Rough figures, taken from calculations and perturbed at random

bixbyite In2O3, first-neighbour pair formed by a vacant In site and a vacant O site / approximate HSE06 (remark: the host may rearrange around v_In–v_O(+3); the host may rearrange around v_In–v_O(+2)) / distance of the +3/+2 level below the conduction band: 2.25 eV
diamond cubic Si (Fd-3m), nearest-neighbor pair of substitutional P on the Si sublattice and substitutional In on the Si sublattice / approximate HSE06 / equilibrium binding energy at mid-gap: 1.06 eV
monoclinic HfO2, one H atom in an interstitial position and the Hf vacancy on neighbouring sites / approximate HSE06 (remark: the host may rearrange around v_Hf–H_i(-5); v_Hf–H_i(-5) may not be converged) / ε(-3/-5) above the valence band maximum: 5.47 eV
monoclinic ZrO2 (P21/c), complex of La replacing a Zr atom and Sr on the Zr site / approximate HSE06 (remark: the host may rearrange around La_Zr–Sr_Zr(0); the host may rearrange around Sr_Zr(0)) / binding energy with pair and constituents neutral: 1.18 eV